The numbers that follow are not calculations or measurements: all are machine-learned estimates of what the specified method would give. Some random noise has been added.

Note that the ML-HSE06 pairing energy (isolated neutral defects minus neutral pair, positive if bound) for In occupying one Sr site and B substituting for Ti on neighbouring sites in tetragonal SrTiO3 is 3.18 eV.
Entry for interstitial W and the As-on-Ga substitution on neighbouring sites in zinc-blende GaSb: ML-HSE06 pair binding energy (neutral charge states, negative if unbound) = 0.8 eV.
This section concerns the Cr interstitial and substitutional Li on the Zn site on neighbouring sites in zinc-blende ZnS, whose binding energy (energy released when two neutral defects form a neutral pair) in ML-HSE06 is 3.67 eV.
Method: ML-HSE06; property: neutral-pair binding energy; structure: P on the O sublattice next to H substituting for O in Cu2O; value: 0.64 eV.
ML-HSE06 pairwise binding energy for a defect pair in Y2O3 (Ia-3) with As occupying one O site next to Sr substituting for Y (remark: all defects neutral): 1.4 eV.
Entry for Nb on the W sublattice immediately neighbouring an added Co atom on top of the layer in monolayer WS2: ML-HSE06 pair binding energy (neutral charge states, negative if unbound) = 2.51 eV.
With exchange and correlation described by ML-HSE06, the binding energy for Bi at a site normally held by N with a single Ga atom replacing B as its nearest neighbour in bulk hexagonal BN (remark: all defects neutral) is 2.4 eV.
System: the Sc_i defect directly beside Pt on the Zr sublattice in ZrSiO4; functional: ML-HSE06; pairing energy (isolated neutral defects minus neutral pair, positive if bound): about 8.6 eV.
This section concerns the 1NN complex of the Si-on-Ga substitution with one Al atom in place of a host In atom in InGaAs2 (remark: all defects neutral), whose defect-defect binding energy in ML-HSE06 is 0.33 eV.
Based on ML-HSE06, the pairwise binding energy for the nearest-neighbour pair of one O atom in place of a host As atom and an interstitial H atom in AlAs (remark: all defects neutral) is estimated at about 2.1 eV.
With the ML-HSE06 functional, the binding energy (energy released when two neutral defects form a neutral pair) for the nearest-neighbour pair of F substituting for O and the C_i defect in MgO works out to 3.6 eV.
